| formula | symmetry | method | permittivity at 633 nm (ε1) |
|---|---|---|---|
| Sc5Ir4Mg | P4/mmm, No. 123 | ML-r2SCAN | -7.2 |
| Ti5CrRu4 | P4/mmm | ML-r2SCAN | 18.0 |
| Sc6PtGa | P4/mmm, No. 123 | ML-r2SCAN | -3.8 |
| ScTi4Mn2 | R-3m, No. 166 | ML-r2SCAN | 2.5 |
| CaRuIrGe2 | I-4m2 | ML-r2SCAN | 5.4 |
| Mg3Ni4As4 | Immm, No. 71 | ML-r2SCAN | 3.4 |
| Ca2PdZn2P3 | P63/mmc, No. 194 | ML-r2SCAN | 8.6 |
| MgZr8Al6Au | R3m, No. 160 | ML-r2SCAN | 1.4 |
| Ba5TeF5 | C2/m, No. 12 | ML-r2SCAN | 2.1 |
| Ba2Pd4Zn3Sn | P-4m2, No. 115 | ML-r2SCAN | -9.5 |
| Dy2CuGe6 | Pmma, No. 51 | ML-r2SCAN | -5.6 |
| Zr6SiAs2 | P-62m, No. 189 | ML-r2SCAN | -6.4 |
| La2Ru3AuGe4 | P-4m2 | ML-r2SCAN | 3.0 |
| CaMnSi2 | Cmcm, No. 63 | ML-r2SCAN | 4.2 |
| SrAg6In6 | Immm, No. 71 | ML-r2SCAN | -19.0 |
| Ba2Y2Gd2S | I4/mmm | ML-r2SCAN+rVV10 | -1.5 |